Estimated by a model fitted to DFT

Compound  Theory  Remark  Result
orthorhombic Ag₂SO₄(011) on a cubic NaBr(110) substrate  ML-predicted r2SCAN+rVV10  -  work of separation per unit area 0.94 J m-2
orthorhombic Nb₂B₃(010) on an orthorhombic SrSnO₃(001) substrate  ML-predicted r2SCAN+rVV10  this method failed a lab check: work of separation  work of separation per unit area 3.17 J m-2
hexagonal Ta₅N₆(0001) on an orthorhombic PdGe(101) substrate  ML-predicted r2SCAN+rVV10  -  work of separation per unit area 2.82 J m-2
orthorhombic Ru₅Si₃(010) on an α-CdP₂(010) substrate  ML-predicted r2SCAN+rVV10  this method failed a lab check: work of separation  work of separation per unit area 1.97 J m-2
monoclinic TaSb₂(201̄) on a tetragonal RbAlF₄(001) substrate  ML-predicted r2SCAN+rVV10  this method failed a lab check: work of separation  work of separation per unit area 0.2 J m-2
cubic PbTiO₃(100) on a tetragonal CuInSe₂(110) substrate  ML-predicted r2SCAN+rVV10  -  work of separation per unit area 0.72 J m-2
Li(110) deposited on Ti-ended Ti₂SnC(0001) (211 MAX type)  ML-predicted r2SCAN+rVV10  this method has passed no lab check, and failed one on pairs that react  interface separation energy 2.04 J m-2
hexagonal Dy(101̄0) on a hexagonal WC(101̄1) substrate  ML-predicted r2SCAN+rVV10  -  work of separation per unit area 3.6 J m-2
cubic LaPt₂(111) on a cubic SrMnO₃(111) substrate  ML-predicted r2SCAN+rVV10  this method failed a lab check: work of separation  work of separation per unit area 3.69 J m-2
tetragonal FePt(100) on a marcasite-type CuSe₂(101) substrate  ML-predicted r2SCAN+rVV10  -  work of separation per unit area 2.41 J m-2
orthorhombic Cr₃C₂(001) on a tetragonal W₂B(001) substrate  ML-predicted r2SCAN+rVV10  -  work of separation per unit area 6.48 J m-2
R-3m Pt2Te3(0001) on Fd-3m HfMo2(111)  ML-predicted r2SCAN+rVV10  -  work of separation per unit area 2.34 J m-2
orthorhombic PdGe(101) on a tetragonal CuAl₂(110) substrate  ML-predicted r2SCAN+rVV10  -  work of separation per unit area 2.32 J m-2
K(110) deposited on CaZrO₃(001) (orthorhombic perovskite type)  ML-predicted r2SCAN+rVV10  this method failed a lab check: a work of adhesion's change between two substrates  interface separation energy 0.47 J m-2
monoclinic Ni₃Sn₄(001) on a δ-ZnCl₂(010) substrate  ML-predicted r2SCAN+rVV10  this method failed a lab check: work of separation  work of separation per unit area 0.74 J m-2
orthorhombic YGe(010) on a fcc Co(110) substrate  ML-predicted r2SCAN+rVV10  -  work of separation per unit area 2.96 J m-2
Cmcm ScSi(010) on P63mc GaN(10-10)  ML-predicted r2SCAN+rVV10  this method failed a lab check: work of separation  work of separation per unit area 2.03 J m-2
I-42d AgGaSe2(101) on I-42m Cu2CdSnTe4(001)  ML-predicted r2SCAN+rVV10  -  work of separation per unit area 0.38 J m-2
pyrochlore La₂Sn₂O₇(100) on a cubic Cu₃TaS₄(100) substrate  ML-predicted r2SCAN+rVV10  -  work of separation per unit area 1.34 J m-2
La(001) on PtSi(210) (MnP structure)  ML-predicted r2SCAN+rVV10  this method has passed no lab check, and failed one on pairs that react  interface separation energy 3.18 J m-2
P6222 NbSi2(0001) on P63mc MoN(10-10)  ML-predicted r2SCAN+rVV10  -  work of separation per unit area 3.29 J m-2
cubic Fe₃O₄(110) on a NaCl-type LiH(100) substrate  ML-predicted r2SCAN+rVV10  this method failed a lab check: work of separation  work of separation per unit area 1.42 J m-2
cubic TiRu(100) on a cubic CsHgF₃(100) substrate  ML-predicted r2SCAN+rVV10  this method failed a lab check: work of separation  work of separation per unit area 4.9 J m-2
trigonal PtSe₂(0001) on a rhombohedral TlSbTe₂(0001) substrate  ML-predicted r2SCAN+rVV10  this method failed a lab check: work of separation  work of separation per unit area 0.27 J m-2